Estimates from a network trained on simulations for materials that may not exist:

ML-DFT (r2SCAN) run on Mg49Al4Zn7Sn4 in R3m, #160 finished: unscreened plasma frequency = 3.78 eV
ML-r²SCAN+rVV10 run on La3RuP in C2/m, #12 finished: unscreened plasma frequency = 1.90 eV